Estimates, from a fitted model

For each compound: ML-estimated bulk modulus K [GPa]; ML-estimated average atomic volume [Å³ per atom]; ML-estimated Debye temperature [K]; ML-estimated Young's modulus [gigapascals]; ML-estimated linear thermal expansion coefficient [10⁻⁶/K]
CrH3: 66, 6.75, 653, 150, 18.4
LiBS2O8: 28, 11.75, 418, 49, 25.6
Co2Gd2O7Sr: 150, 11.88, 424, 200, 10.4
MgHg3(AlTa3)2: 160, 17.93, 271, 190, 9.1
Nb2Tl4Te11: 22, 32.7, 125, 26, 19.8
SmAg2P2: 80, 19.41, 271, 110, 14.0
LaCd12Os4: 100, 20.4, 214, 110, 13.1
HoSbO4: 170, 12.58, 425, 180, 7.0
BaCu2Ge2: 64, 20.2, 290, 90, 16.5
NaLaGe3O8: 90, 13.74, 390, 100, 8.5
Ta9PS25: 48, 22.6, 232, 56, 10.1
Hg0.3Mn0.7Te: 35, 30.1, 149, 36, 6.2
TiCS3: 22, 19.43, 273, 36, 17.5
Al2O2.7Se0.3: 180, 10.83, 745, 250, 7.2
Nb3.58Ge0.42: 180, 17.75, 306, 180, 8.0
Ba0.42Ni4Sb5.75Sn6.25: 90, 22.7, 270, 110, 13.4
Er2Mo1.2Cr0.8C3: 170, 13.81, 404, 220, 7.8
Au2Se3: 32, 23.5, 149, 36, 15.5
CoB2: 260, 7.46, 801, 340, 8.8
HfN0.273Sb0.637 (Fm-3m): 140, 19.12, 239, 160, 9.9
AsNO: 39, 14.89, 344, 67, 11.9
cubic Hf0.01Zr0.99N0.91 (Fm-3m, no. 225): 220, 12.17, 551, 380, 7.9
Er0.2Hf0.8O1.909: 180, 12.04, 444, 240, 7.2
Sr0.97Ti0.52Ru0.4Si1.1O5: 100, 12.88, 476, 130, 7.7
Mg2In (P63/mmc): 42, 22.7, 224, 35, 25.3
Sc6Pd3Ta2S8Se9: 55, 21.2, 240, 67, 10.7
CrCd2Ga3Te8: 34, 30.9, 180, 42, 9.9
AlSiTe3: 32, 29.3, 190, 40, 13.8
Ti1.6Cr1.4: 140, 14.53, 430, 140, 9.1
B0.67C0.51N0.49 (F-43m): 370, 6.09, 1745, 900, 2.7
Ni0.4Rh0.6Te2: 61, 23.1, 208, 74, 13.3
trigonal CsHoO8P2Rb2 (P-3m1, no. 164): 49, 16.78, 319, 68, 19.8